Estimated by a model fitted to DFT

According to ML-predicted HSE06, the first-neighbour pair formed by one B atom in place of a host Si atom and Be at a site normally held by Si in α-quartz SiO2 (P3221) has a binding energy (attraction positive) for B_Si(0) + Be_Si(0) → B_Si–Be_Si(0) of 1.76 eV.

According to ML-predicted HSE06, P in place of one O atom paired with Sc substituting for Hf in baddeleyite-type HfO2 has a binding energy when E_F lies at the conduction band's bottom of -0.16 eV.

At the estimated HSE06 level, a complex of As substituting for C and S in place of one C atom in 3C-SiC (F-43m) shows a binding energy associated with As_C(+1) + S_C(+2) + 2 e⁻ → As_C–S_C(+1) of -0.47 eV.

At the surrogate HSE06 level, an Y atom occupying an Al site paired with a Co_i interstitial in wurtzite AlN shows a binding energy of the pair in charge state +1 of 0.26 eV.

According to ML-estimated HSE06, a complex of Mg replacing an Al atom and a Se atom occupying an O site in alpha-Al2O3 (R-3c) has a binding energy (positive if they attract) (between neutral defects) of 1.97 eV.

At the ML-predicted HSE06 level, the Al_Ga-Mo_Ga pair in zinc-blende GaAs shows a neutral binding energy of 0.04 eV.

At the ML-HSE06 level, Cl occupying one Si site with Co at an interstitial site as its nearest neighbour in diamond cubic Si (Fd-3m) shows a defect-pair binding energy for Cl_Si(0) + Co_i(+1) → Cl_Si–Co_i(+1) of 0.97 eV.